formula	functional	remark	result
In$_{0.25}$Ga$_{0.75}$As$_{0.3125}$Sb$_{0.6875}$/InAlAs (In content 50%) heterojunction, coherently strained to (001)-oriented GaP$_{0.375}$Sb$_{0.625}$	ML-HSE06+SOC	this method failed a lab check	hole barrier from the first layer into the second 0.99 eV
Cr(110)/ML MoSe$_{2}$	ML-r2SCAN+rVV10 with HSE06 band edges	this method failed a lab check	electron barrier 0.81 eV